Machine-learning estimates, not calculations

estimated r2SCAN+rVV10 gives an I4/mcm Hf₂Ge(101)/I4₁/amd WB(001) junction a work of separation of 3.63 J m⁻².
estimated r2SCAN+rVV10 gives P63/mcm Hf5Si3(10-10) on Fm-3m Ag(111) a work of separation of 2.92 J m⁻².